Estimates for ideal, clean interfaces

Compound, Theory, Remark, Work of separation [J/m²]
LiGa(110) [Fd-3m]/Ga4GeO8(001) [C2/m] stack, ML-predicted r²SCAN+rVV10, this method failed a lab check: work of separation, 1.8
TmIn3(111) [Pm-3m]/MgSb2O6(001) [P42/mnm] stack, ML-predicted r²SCAN+rVV10, this method failed a lab check: work of separation, 3
TbNiSb(110) [F-43m]/SiC(100) [F-43m] stack, ML-predicted r²SCAN+rVV10, -, 3.5
Ge(100) [Fd-3m]/K3OI(100) [Pm-3m] stack, ML-predicted r²SCAN+rVV10, -, 1.6
HgIn(10-14) [R-3m]/Sc2Si2O7(010) [C2/m] stack, ML-predicted r²SCAN+rVV10, this method failed a lab check: work of separation, 0.7
Ni3Sn4(20-1) [C2/m]/Pt(111) [Fm-3m] stack, ML-predicted r²SCAN+rVV10, -, 3.3
W(100) [Im-3m]/HoRh(100) [Pm-3m] stack, ML-predicted r²SCAN+rVV10, -, 5
LaRh(010) [Cmcm]/Cu(111) [Fm-3m] stack, ML-predicted r²SCAN+rVV10, -, 2.3
Pmmn Cu3Al(021) on Pnma BaCu2Se2(100), ML-predicted r²SCAN+rVV10, this method failed a lab check: work of separation, 2
Ru(0001)/orthorhombic perovskite-type SrHfO3(001) stack, ML-predicted r²SCAN+rVV10, this method failed a lab check: a work of adhesion's change between two substrates, 1.6
Ti3Al(10-10) [P63/mmc]/Ta2Ni(110) [I4/mcm] stack, ML-predicted r²SCAN+rVV10, -, 4.9
AuZn(111) [Pm-3m]/NiSb(10-11) [P63/mmc] stack, ML-predicted r²SCAN+rVV10, -, 2.4
TbZn(111) [Pm-3m]/PdAs2(111) [Pa-3] stack, ML-predicted r²SCAN+rVV10, -, 3.5
TiRe(111) [Pm-3m]/Ir3Si(001) [I4/mcm] stack, ML-predicted r²SCAN+rVV10, -, 5.8
Na3OCl(100) [Pm-3m]/GaSe(0001) [P-6m2] stack, ML-predicted r²SCAN+rVV10, -, 0.3
Cr(110)/CuAl2-type Ni2B(112) stack, ML-predicted r²SCAN+rVV10, "this method has passed no lab check, and failed one on pairs that react", 4.5
P21/m Ir4Si5(100) on Pbam Y4C5(100), ML-predicted r²SCAN+rVV10, -, 2.5
AlGaAs2(001) [P-4m2] [zincblende (100)]/Sr3Ti2O7(001) [I4/mmm] stack, ML-predicted r²SCAN+rVV10, -, 1.2
P42/mnm MgH2(100) on F-43m YNiSb(100), ML-predicted r²SCAN+rVV10, -, 1.4
P4/mbm YB4(110) on Pnma Ir2Si(001), ML-predicted r²SCAN+rVV10, -, 4.1
HfGe2(001) [Cmcm]/Ag2F(10-10) [P-3m1] stack, ML-predicted r²SCAN+rVV10, -, 1.9
SrMg2As2(0001) [P-3m1]/CdSe(0001)B [P63mc] stack, ML-predicted r²SCAN+rVV10, -, 0.9
R-3m PtCoO2(11-20) on F-43m AlSb(100), ML-predicted r²SCAN+rVV10, this method failed a lab check: work of separation, 1.9
MoTe2(0001) [P63/mmc]/SrSb2O6(11-20) [P-31m] stack, ML-predicted r²SCAN+rVV10, -, 0.4
Fd-3m HfW2(110) on Pnma Pd3B(001), ML-predicted r²SCAN+rVV10, -, 4.8
Ir4Si5(10-1) [P21/m]/MoTe2(001) [P21/m] stack, ML-predicted r²SCAN+rVV10, -, 1.1
BaMoO3(110) [Pm-3m]/ZnSe(110) [F-43m] stack, ML-predicted r²SCAN+rVV10, this method failed a lab check: work of separation, 1
Ir(100) [Fm-3m]/LiF(100) [Fm-3m] stack, ML-predicted r²SCAN+rVV10, this method failed a lab check: work of separation, 0.5
Zr(0001) on V2C(110) (ζ-Fe2N structure), ML-predicted r²SCAN+rVV10, "this method has passed no lab check, and failed one on pairs that react", 4.3
F-43m InSb(100) on Fd-3m Ge(100), ML-predicted r²SCAN+rVV10, -, 1.3
Fm-3m PaAs(100) on Pm-3m PdCu3(100), ML-predicted r²SCAN+rVV10, -, 2.9
MgAu(111) [Pm-3m]/Ni2Ge(100) [Pnma] stack, ML-predicted r²SCAN+rVV10, -, 2.4